Surrogate-model predictions for real and hypothetical materials (not simulated directly).

We ran ML-r2SCAN+rVV10 on Ta₂AsTe₂ (R3̄m) and found that its interband ε2 (1 eV) is 17.2.